Estimates for ideal, clean interfaces

fcc Rh(100) covered by hexagonal LaZn$_5$(11-21); surrogate r²SCAN+rVV10; work per unit area to separate the interface into two free surfaces 4.2 J/m2
cubic CoGa(110) covered by cubic YPd$_3$(100); surrogate r²SCAN+rVV10; work per unit area to separate the interface into two free surfaces 3.2 J/m2
hexagonal NdGa$_2$(0001) covered by hexagonal LaZn$_5$(0001); surrogate r²SCAN+rVV10; work per unit area to separate the interface into two free surfaces 2.5 J/m2
orthorhombic TlAgTe(001) covered by fcc Pt(111); surrogate r²SCAN+rVV10 (remark: this method failed a lab check: work of separation); work per unit area to separate the interface into two free surfaces 2.1 J/m2
monoclinic Bi$_2$In$_4$S$_9$(100) covered by hexagonal Zr$_5$Si$_3$(10-10); surrogate r²SCAN+rVV10 (remark: this method failed a lab check: work of separation); work per unit area to separate the interface into two free surfaces 2 J/m2
hexagonal PdTe(10-11) covered by CrB-type TaB(001); surrogate r²SCAN+rVV10; work per unit area to separate the interface into two free surfaces 2.8 J/m2
monoclinic Pt$_3$Si(110) covered by hexagonal Ti$_2$GaC(0001); surrogate r²SCAN+rVV10; work per unit area to separate the interface into two free surfaces 5.3 J/m2
cubic TiIr$_3$(110) covered by monoclinic Ni$_3$Sn$_4$(100); surrogate r²SCAN+rVV10; work per unit area to separate the interface into two free surfaces 4.4 J/m2